# ML estimates for known or invented materials

BeCl₄NaRb in P2₁/m / ML-r2SCAN+rVV10 / electron effective mass: 0.4 electron masses
Bi₃I₂NaO₄ in Amm2 / ML-r2SCAN / electron effective mass: 0.4 electron masses
FO₅Ti₃ in Pm / ML-r2SCAN+U / electron effective mass: 2.1 electron masses
TlZrF5 in Pnma / ML-r2SCAN / electron effective mass: 1.8 electron masses
CsK₂Po₄Ta in I4̄2m / ML-r2SCAN+rVV10 / electron effective mass: 0.8 electron masses
C₂HAg₂ClN₂S₂ in P2₁/c / ML-r2SCAN+rVV10 / electron effective mass: 3 electron masses
K₃O₁₈Sb₃TeW₂ in P312 / ML-r2SCAN / electron effective mass: 1.0 electron masses
Br₃Fr₂ISn in P1̄ / ML-r2SCAN+rVV10 / electron effective mass: 0.4 electron masses
CsKSeBi in P-3m1 / ML-r2SCAN+rVV10 / electron effective mass: 0.25 electron masses
BaO₇SnV₂ in Pc / ML-r2SCAN+rVV10 / electron effective mass: 7 electron masses
Bi₂Cs₃Se₆Y in Imm2 / ML-r2SCAN+rVV10 / electron effective mass: 0.4 electron masses
AgCd₂F₅ in P1 / ML-r2SCAN / electron effective mass: 0.4 electron masses